{"compound": "SrCa₂Se₃", "space_group": "No. 164", "system": "at T = 300 K", "method": "ML-r2SCAN+rVV10", "isotopically pure lattice thermal conductivity [W m-1 K-1]": 9.6}
{"compound": "Tb₄O₄(AsO₄)Cl", "space_group": "No. 3", "method": "ML-r²SCAN", "effective mass of electrons [m_e]": 0.61}
{"compound": "Ni₃Si/GaP(110)", "method": "ML-r²SCAN", "interfacial energy per unit area (γ_int) [J/m²]": 1.09}
{"compound": "PbN25MnTaTe18S3", "space_group": "P1", "system": "(001) surface", "method": "ML-RPBE", "E_ads(O) from RPBE [eV]": 1.51}
{"compound": "Ba0.5Pb0.5HfO3/KTaO3 on SrSnO3(001)", "method": "an ML model of a dielectric-dependent hybrid+SOC", "remark": "this method failed a lab check", "conduction band step from Ba₀.₅Pb₀.₅HfO₃ to KTaO₃ [eV]": -1.04}
{"compound": "RbInSnF₆", "space_group": "No. 149", "method": "ML-HSE06", "estimated electronic band gap [eV]": 4.64}
{"compound": "MgTiCdIn₃S₈", "space_group": "No. 1", "system": "Inᵢ diffusion, ion charge: 1, path: the easiest", "method": "ML-HSE06 on a learned potential's paths", "diffusion energy barrier [eV]": 0.72}
{"compound": "amorphous SiO₂/HfO₂ with a mixed-oxide dipole layer (50% Sm, 50% In, 3.6×10¹⁴ cations/cm²)", "method": "ML-r²SCAN", "remark": "a learned potential made the glass; this method failed a lab check; the HfO2 is largely crystalline", "threshold voltage shift [V]": -0.322}
{"compound": "Y₃BiOF₁₀", "space_group": "No. 6", "method": "ML-r²SCAN", "εs": 13.2}
{"compound": "hexagonal Re(10-10)/orthorhombic RuP₂(001) interface", "method": "ML-r2SCAN+rVV10 with HSE06 band edges", "remark": "this method failed a lab check", "n-SBH [eV]": 0.50}
{"compound": "non-crystalline lanthanum aluminum silicon boron oxynitride (Al/(La+Al+Si+B) = 0.27, Si/(La+Al+Si+B) = 0.21, B/(La+Al+Si+B) = 0.19, N/(N+O) = 0.71)", "method": "ML-r2SCAN with HSE06's shift", "remark": "a learned potential made the glass; this method failed a lab check", "estimated Tauc gap [eV]": 3.69}
{"compound": "Y₂OSe₂", "space_group": "No. 14", "method": "ML-r²SCAN", "εs": 17.0}
{"compound": "non-crystalline Si₀.₅₉Sc₀.₄₁O₁.₇₉", "method": "ML-HSE06", "remark": "a learned potential made the glass", "estimated electronic band gap taking tail states into account [eV]": 5.59}
{"compound": "Ca₃Nb₂O₈", "space_group": "No. 2", "system": "Va_Ca migration, ion charge: 2, path: the easiest", "method": "ML-r2SCAN on a learned potential's paths", "diffusion energy barrier [eV]": 1.09}
{"compound": "BaAl₅B₅O₁₆", "space_group": "No. 8", "system": "neutral vacant O site, under oxygen-rich conditions", "method": "ML-r²SCAN", "formation energy E_f [eV]": 6.16}
{"compound": "Mn4Zn3Ga", "space_group": "Pmmm", "method": "ML-PBEsol", "formation energy per atom [eV per atom]": 0.09}